Properties predicted by machine learning for real and hypothetical materials:

La<sub>2</sub>O<sub>5</sub>Sr<sub>2</sub>(130) surface (Cmcm), from the bulk band edges | ML-HSE06 | ionization potential: 4.5 eV